Properties predicted by machine learning for real and hypothetical materials

Formula & Space group & Functional & High-frequency relative permittivity \\
\hline
triclinic Ba$_{2}$SrSi$_{3}$Au$_{3}$F$_{26}$ & P1 & ML-r2SCAN and HSE06 & 2.28 \\